Estimates, from a fitted model

# ML-estimated volume per atom [Å³]; ML-estimated fusion temperature [K]
LiSbPd<sub>2</sub>O<sub>4</sub> is 12.93 1295
Ca<sub>2</sub>YbNbO<sub>6</sub> is 12.78 2458
CsI<sub>2</sub> is 49.3 677
SrNd2ZnS5 is 22.4 1645
As3O8 is 12.01 1112
K<sub>4</sub>Nb<sub>9</sub>P<sub>6</sub>O<sub>39</sub> is 14.14 1463
LiZn<sub>2</sub>HS<sub>2</sub>O<sub>7</sub> is 12.29 878
RbAl<sub>2</sub>Br<sub>7</sub> is 34.8 471
Sb<sub>3</sub>AuF<sub>12</sub> is 16.13 544
Lu<sub>2</sub>MnSe<sub>4</sub> is 26.3 1773
Na2SrBaP2O8 is 13.31 1565
YMn6Sn4Si2 is 16.87 1342
MnV<sub>4</sub>Ag<sub>2</sub>O<sub>12</sub> is 13.08 1097
ErGeN is 16.22 1773
Na<sub>1.92</sub>Cs<sub>0.08</sub>Se is 26.9 1280
ErIrO<sub>2</sub> is 13.01 2234